# Properties predicted by machine learning for materials that may not exist (not first-principles results)

1. FeNbSbO₆ [P4₂nm, no. 102]: ML-r2SCAN+U shifted to the HSE06 gap static electronic birefringence 0.110
2. Co₂(SbO₄)Cl [P2₁/m, no. 11]: ML-r2SCAN+U largest phonon frequency in the Brillouin zone 816 cm^-1